Approximate values: calculated results with some random noise added.

Approximate HSE06 puts the binding energy E_b for neutral pair from neutral constituents (isolated defects minus complex) for a complex of a C atom occupying a N lattice site and a C atom occupying a N lattice site in sinoite (Si2N2O) at about -0.1 eV.
The approximate r2SCAN+rVV10 with HSE06 band edges barrier height for holes going from the bottom layer to the top layer for GaS/InSe bilayer (remark: this method failed a lab check: barrier for holes) is about 0.9 eV.
Applied to selenium replacing silicon at site 2 (surrounded by 1 Ge and 3 Si) in atomic layer 3 of sample 4 of an amorphous Ti0.33(Si,Ge)0.67 contact on Si0.5Ge0.5, approximate r2SCAN (Ansatz, on VASP's structure, k points: 4) gives the ΔE_seg (bulk reference) as about -1.0 eV.
Property: barrier height for electrons going from the first layer to the second layer; system: the InP0.6875Sb0.3125/GaSb heterojunction (substrate: GaSb(001)); approximate HSE06 + SOC value: 0.58 eV.
Modelling a complex of a N-on-O antisite defect and the O vacancy in Si2N2O (Cmc21, #36) with approximate HSE06, one finds that the binding energy E_b for neutral pair from neutral constituents (isolated defects minus complex) is -0.24 eV.
Within the approximate HSE06 approximation, the barrier to migration along the (0 0 1) plane for diffusion of Si-site Te via Si vacancies in 4H-SiC (q = +1, unpaired electrons: 1) takes the value about 6.03 eV.
When a Ge atom occupying a Si lattice site in β-Si3N4 is treated with approximate HSE06, the metastable E(0/-) - E_VBM is about 5.22 eV.
We consider diffusion of Al-site Ta via Al vacancies in Al, for which the approximate r²SCAN E_mig for 3D diffusion is 2.22 eV.
Going by approximate r2SCAN+rVV10, the unrelaxed separation energy per unit area for 1L-MoS2 on a NbC(100) electrode should be 0.13 J m-2.
Next is H_i at the Si0.75Ge0.25/Si(110) heterointerface (1.19×10¹⁴ cm⁻²) (remark: the alloy is an ordered stand-in), where approximate r²SCAN puts the segregation energy E_seg from the Si0.75Ge0.25 interior at about 0.0 eV.
Next is LaOBr/BiOBr bilayer, where approximate r2SCAN+rVV10 with HSE06 band edges puts the barrier height for electrons going from the bottom layer to the top layer at 2.7 eV.
Checked the approximate r²SCAN E(2+/+) - E_VBM for Sr on Zr's site next to interstitial H in monoclinic ZrO2 (P21/c) (remark: the host may rearrange around Sr_Zr–H_i(+2); a lower state of Sr_Zr–H_i(+2) may be missing; the host may rearrange around Sr_Zr–H_i(+1)) and got about 0.17 eV.
Evaluating the barrier height for holes going from the film to the substrate for Pr2O3(0001) (P-3m1) deposited on ScAlN2(010) (Pmc21) [wurtzite (10-10)] (remark: 4f levels left out) with approximate r2SCAN+rVV10 with HSE06 band edges gives about -1.58 eV.
The short answer is that the approximate r²SCAN E_mig for 3D diffusion for diffusion of Al-site Cu via Al vacancies in Al is about 0.70 eV.
For tin sitting on aluminum or gallium sites where the AlN layer meets the underlying GaN(0001) (0.71×10¹⁴ cm⁻²), the approximate r²SCAN segregation energy E_seg from the AlN interior is about -0.1 eV.
What does approximate HSE06 give for the binding energy E_b for neutral pair from neutral constituents (isolated defects minus complex) of a complex of interstitial F and interstitial F in Si? 1.6 eV.
For Nb3Si2(110) (P4/mbm)/La2O3(0001) (P-3m1) (remark: this method failed a lab check: a barrier's change between two metals on one substrate), we find the approximate r2SCAN+rVV10 with HSE06 band edges p-type Schottky barrier to be about 4.07 eV.
Evaluating the interfacial segregation energy (Ge bulk reference) for Pb substituting for Ge or Si at the Ge/Si(111) heterointerface (1.95×10¹⁴ cm⁻²) with approximate HSE06 gives about -0.14 eV.
